Surrogate-model predictions (not simulated directly)

Calculations on ZrSb3O8 (space group P-4m2) with ML-r²SCAN yield a bulk modulus of 141 GPa.